ZnMnO$_3$ (space group Pnma); ML-HSE06; ε$_{inf}$: 6.7
Zn$_3$SnGe$_2$P$_6$ (space group Immm); ML-r2SCAN; r2SCAN-calculated ε$_{inf}$: 12
Br$_2$TeF$_4$ (space group R$\bar{3}$m); ML-HSE06; ε$_{inf}$: 2.9
Eu2MnSi2O7 (space group P-421m); ML-HSE06; ε$_{inf}$: 3.1
ordered Mg$_{0.4}$Hg$_{0.6}$Te$_{0.5}$Se$_{0.5}$ (space group I$\bar{4}$m2); ML-r2SCAN and r2SCAN+rVV10; ε$_{inf}$: 9
Be$_5$Al$_2$Si$_3$O$_{14}$ (space group Pna2$_1$); ML-r2SCANh; ε$_{inf}$: 2.7
Sc$_2$HfO$_5$ (space group Pnma); ML-r2SCAN; ε$_{inf}$: 5.0
Tb$_2$Cu$_2$Si$_3$Te$_{13}$ (space group P1); ML-HSE06; ε$_{inf}$: 11
ZnScCrS$_4$ (space group Imma); ML-r2SCAN; ε$_{inf}$: 7.5
Ra$_6$La$_2$W$_3$O$_{18}$ (space group R$\bar{3}$m); ML-r2SCAN; ε$_{inf}$: 4.4
CaMg$_2$Sc$_6$O$_{12}$ (space group Fd$\bar{3}$m); ML-r2SCAN; ε$_{inf}$: 3.8
EuHfTaO$_6$ (space group Pna2$_1$); ML-HSE06; ε$_{inf}$: 4.3
Mg$_2$SiO$_4$ (space group Pnma); ML-r2SCAN; r2SCAN-calculated ε$_{inf}$: 2.7
ordered K$_{0.5}$Rb$_{0.5}$YbCl$_3$ (space group Pmm2); ML-r2SCAN and r2SCAN+rVV10; ε$_{inf}$: 3.0
Tl$_2$InTaS$_5$ (space group P$\bar{1}$); ML-r2SCAN; r2SCAN-calculated ε$_{inf}$: 8
Ca$_3$Zn$_3$Se$_2$O$_{12}$ (space group Ia$\bar{3}$d); ML-r2SCAN; r2SCAN-calculated ε$_{inf}$: 3.8
K$_4$CdSb$_2$ (space group P6$_3$/m); ML-HSE06; ε$_{inf}$: 5.4
Sc$_{18}$Mo$_2$TeO$_{36}$ (space group P$\bar{3}$); ML-r2SCAN; r2SCAN-calculated ε$_{inf}$: 4.8
GaS (space group R3m); ML-HSE06; ε$_{inf}$: 5.8
CaRuF$_4$ (space group I4/mcm); ML-HSE06; ε$_{inf}$: 2.6
BaMnP2S8 (space group P-3); ML-HSE06; ε$_{inf}$: 9
Cr3(AsO4)2 (space group P21/c); ML-r2SCAN+U and PBEsol+U; ε$_{inf}$: 4.2
SrCaGeO$_4$ (space group P2$_1$); ML-r2SCAN; r2SCAN-calculated ε$_{inf}$: 3.1
Na$_4$Ge$_2$O$_5$ (space group Fddd); ML-r2SCAN+U and HSE06; ε$_{inf}$: 2.9
Ba4NaCaRuCl16 (space group P-1); ML-r2SCAN and r2SCAN+rVV10; ε$_{inf}$: 4.0
Sc$_3$BiSe$_2$S$_4$ (space group P2/c); ML-r2SCAN and r2SCAN+rVV10; ε$_{inf}$: 9
AgZnPO4 (space group P21); ML-HSE06; ε$_{inf}$: 2.9
Mg$_2$Mn$_3$ZnTe$_4$Se$_2$O$_{24}$ (space group C2/m); ML-r2SCAN+U and HSE06; ε$_{inf}$: 4.1
Sn$_2$TePb$_2$SF$_4$ (space group R$\bar{3}$m); ML-r2SCAN; r2SCAN-calculated ε$_{inf}$: 7.4
Mg4ZnS5 (space group R3m); ML-r2SCAN; r2SCAN-calculated ε$_{inf}$: 4.1
K$_2$Pd(SCN)$_4$ (space group P2$_1$/c); ML-r2SCAN; ε$_{inf}$: 3.2
ordered InCuSbTe$_{0.75}$S$_{2.25}$ (space group Amm2); ML-r2SCAN; r2SCAN-calculated ε$_{inf}$: 13